Values estimated by a neural network:

ML-DFT (r2SCAN) run on NaNbO2 [P6_3/mmc], at 300 K finished: percentage contribution of tunneling to thermal conductivity = 0.5